These calculated values have been blurred a little, so none is exact.

Result for I4/mcm KN3(001) on Fm-3m PbSe(100), approximate r2SCAN+rVV10 with HSE06 band edges level, valence-band edge of KN3 above that of PbSe: -2.1 eV.
Density functional theory with approximate r2SCAN+rVV10 with HSE06 band edges puts the valence-band edge of HoNiSb above that of CuInS2 for F-43m HoNiSb(110) on I-42d CuInS2(110) (remark: 4f levels left out) at 1.04 eV.
Going by approximate r2SCAN+rVV10 with HSE06 band edges, the valence-band edge of BN above that of SiC for a hexagonal BN(0001)/SiC(110) [F-43m] heterostructure should be about -0.94 eV.
The valence-band edge of CsH above that of IrF3 for a CsH(100)/IrF3(10-11) heterostructure, according to approximate r2SCAN+rVV10 with HSE06 band edges, is 0.62 eV.
The approximate r2SCAN+rVV10 with HSE06 band edges result for the valence-band edge of YF3 above that of SiC of an YF3(010)/SiC(110) [F-43m] heterostructure is -5.52 eV.
